Task: estimate the ML-r²SCAN+U result for CoRh3O6 (space group Pc).
Answer: formation energy -1.0 eV/atom

Task: estimate the ML-r2SCAN result for TiZr2(103) surface (space group No. 140).
Answer: E_vac − EF 3.6 eV

Q: What does ML-r²SCAN with HSE06 band edges give for Be on La's site in La2Pd2O5 (space group P42/m) (in the growth that favours it most) (remark: further charges may be stable)?
A: The formation energy for EF in the middle of the band gap is 2.1 eV.

Q: What does ML-r2SCAN give for Al2InTi2 (space group No. 65)?
A: The estimated band gap is 0.0 eV.

Q: What does ML-HSE06 + spin-orbit coupling give for the Al0.0625In0.9375As–In0.5Al0.5As0.9375Sb0.0625 heterointerface on a (001) InAs0.875P0.125 substrate (remark: this method failed a lab check)?
A: The valence band offset Ev(In0.9375Al0.0625As) − Ev(In0.5Al0.5As0.9375Sb0.0625) is 0.0 eV.

Task: estimate the ML-r²SCAN+rVV10 result for Bi2YbRaCs2 (space group No. 9).
Answer: hole effective mass mp* 24 m_e

Q: What does ML-r2SCAN give for the ZrRu/c-BN(110) metal-semiconductor junction?
A: The interfacial energy is 3.1 J m⁻².

Q: What does ML-r²SCAN+rVV10 with HSE06 band edges give for Ce(001) on HfO2(101) (tetragonal zirconia structure)?
A: The Schottky barrier Φn is 1.5 eV.

Q: What does ML-r2SCAN give for LaAuO3 (space group I41/amd)?
A: The formation energy is -2.0 eV/atom.

Task: estimate the ML-r2SCAN result for amorphous Hf54B34Mg12 oxynitride with 50% N (remark: a learned potential made the glass).
Answer: ε(0) 17

Task: estimate the ML-r²SCAN+rVV10 result for Mg(0001) on NbN(001) (rock salt structure) (remark: this method failed a lab check).
Answer: interface separation energy 1.3 J m⁻²

Q: What does ML-r2SCAN give for C11H21NO4 (space group P21)?
A: The hole effective mass mp* is 14 m_e.